Values estimated by a neural network for known or invented materials (not simulated directly)

With an ML model of a dielectric-dependent hybrid with spin–orbit coupling, we obtain for the PbZrₓTi₁₋ₓO₃ (x = 0.25)/BaₓSr₁₋ₓZrO₃ (x = 0.5) heterojunction, strained to AgNbO₃ (001) (remark: this method failed a lab check) a valence band lineup (PbZr₀.₂₅Ti₀.₇₅O₃ measured from Ba₀.₅Sr₀.₅ZrO₃) of 1.37 eV.

Calculations on amorphous Al57Sb43 oxide with ML-r2SCAN (remark: a learned potential made the glass) yield a predicted band gap Eg including band-tail states of 2.96 eV.

With ML-r2SCAN, we obtain for the (110) surface plane of Al₄Si₂C₅ in P2₁/c (from the bulk band edges) an ionization energy of 4.79 eV.

Calculations on an isolated Ir solute atom in bcc Ta with ML-r2SCAN yield an E_sol relative to the pure solute element of -1.91 eV.

Calculations on Na₂RuBrCl₅ in I4mm with ML-r2SCAN+rVV10 yield a hole effective mass of 2.75 m_0.

Calculations on TiIn₂ in P6/mmm with ML-r2SCAN yield a heat of formation of -0.10 eV per atom.

Calculations on a dilute Ca solute in Rh in Fm-3m with ML-r2SCAN yield an E_sol relative to the pure solute element of 0.47 eV.

With ML-HSE06, we obtain for Be₆Zn₆InS₁₅ in Pmn2₁ a predicted bandgap of 0.00 eV.

With ML-r2SCAN with hybrid band edges, we obtain for a-Be₀.₇N₀.₃O₁.₄₅/GaN (remark: a learned potential made the glass; this method failed a lab check) an electron barrier height of 2.48 eV.

Calculations on Sr₁₀Tl₇V₇PbS₃₂ in C2/m with ML-r2SCAN+rVV10, without spin-orbit coupling, over all directions yield an electron effective mass of 7.2 m_0.

Calculations on Li₂CaSi in F4̄3m with ML-HSE06 yield a predicted bandgap of 0.69 eV.

With ML-r2SCAN, we obtain for WTiNb₂O₁₀ in Fddd a r2SCAN electronic dielectric constant of 5.16.